Estimated by a model fitted to DFT

According to ML-estimated r²SCAN+rVV10, Fm-3m NaCl(100)/Fm-3m ScN(100) has a work of separation of 0.34 J/m².
According to ML-estimated r²SCAN+rVV10, Pd(001) on Mo2N(001) (anti-anatase structure) (remark: this method has passed no lab check, and failed one on pairs that react) has a work of separation of 3.73 J/m².
According to ML-estimated r²SCAN+rVV10, Pm-3m Ca3PN(110)/Pm-3m CsPbBr3(110) has a work of separation of 0.64 J/m².
According to ML-estimated r²SCAN+rVV10, R-3m KNdS2(10-14)/P-4m2 AlInP2(100) [zincblende (110)] has a work of separation of 0.64 J/m².
At the ML-estimated r²SCAN+rVV10 level, Fd-3m C(110)/Pbcm TlF(100) shows a work of separation of 0.47 J/m².
At the ML-estimated r²SCAN+rVV10 level, Fm-3m Pt(111) on Pm-3m Ba3SnO(100) shows a work of separation of 2.66 J/m².
At the ML-estimated r²SCAN+rVV10 level, Pm-3m TmAu(111)/Fm-3m Co2MnSn(111) shows a work of separation of 3.31 J/m².
At the ML-estimated r²SCAN+rVV10 level, Pnma ZrPtGe(100)/Fm-3m ThGe(100) shows a work of separation of 2.53 J/m².
At the ML-estimated r²SCAN+rVV10 level, I4/mmm Ba2ZnN2(001)/P6_3mc KSnAs(10-10) shows a work of separation of 1.02 J/m².
According to ML-estimated r²SCAN+rVV10, I4_1md TaP(101)/R-3m RbErO2(0001) (remark: this method failed a lab check: work of separation) has a work of separation of 0.61 J/m².
According to ML-estimated r²SCAN+rVV10, P63/mmc WB2(0001) on P21/c SrBiO3(011) (remark: this method failed a lab check: work of separation) has a work of separation of 3.17 J/m².
According to ML-estimated r²SCAN+rVV10, Fm-3m HfC(100) on R-3m BaNiF6(11-20) (remark: this method failed a lab check: work of separation) has a work of separation of 2.32 J/m².
According to ML-estimated r²SCAN+rVV10, C2/m BiSe2(10-1)/P-62m CaAgP(10-10) has a work of separation of 1.77 J/m².
At the ML-estimated r²SCAN+rVV10 level, Be(0001) on HfO2(111) (baddeleyite structure) (remark: this method failed a lab check: a work of adhesion's change between two substrates) shows a work of separation of 1.09 J/m².
According to ML-estimated r²SCAN+rVV10, Fm-3m Pt(100)/P4_2/mnm IrO2(101) has a work of separation of 2.71 J/m².
At the ML-estimated r²SCAN+rVV10 level, Fm-3m Rh(110)/R-3m KErS2(0001) (remark: this method failed a lab check: work of separation) shows a work of separation of 0.65 J/m².